- Ca₁₄H₁₀N₂O₄ [P1̄, No. 2]: ML-HSE06 predicted band gap 1.12 eV